# Properties predicted by machine learning for materials that may not exist (not calculations)

formula  symmetry  method  enthalpy of formation [eV/atom]
Nb3Ni3Mo5Rh  Pbam  ML-r²SCAN  -0.14